formula, symmetry, method, mean interband ε2 from 800 to 2500 nm
Tm3Cu4Ge4, Immm, ML-r2SCAN, 19.1
YMg13Sc11In8Ag4, I4/mmm, ML-r2SCAN, 40.7
DyTaGa, Pnma, ML-r2SCAN, 30.9
Fe4Pd5Ni, P4/mmm, ML-r2SCAN, 24.9
W15Mo16Cr, F-43m, ML-r2SCAN, 38.5
CaLaY2Pb2, P31m, ML-r2SCAN, 18.4
SrBe6In2, P4/mmm, ML-r2SCAN, 27.2
Mg3In6Ni11Ge2Se13, Immm, ML-r2SCAN, 20.0
MnHf3Se8, R-3m, ML-r2SCAN+rVV10, 4.6
Co2Mo6PdPt9, Pmm2, ML-r2SCAN, 62.3
LaTiGa5Ni5Pd4, I4mm, ML-r2SCAN, 43.7
Zr7Zn16In2Cu4, P6/mmm, ML-r2SCAN, 41.6
BaTl5, Cmmm, ML-r2SCAN, 52.6
Ca2Mg3Au2, C2/m, ML-r2SCAN, 38.3
Co5NaSe8, F-43m, ML-r2SCAN, 18.3
MnV3Co6Ni2Ir, P4/mmm, ML-r2SCAN, 52.6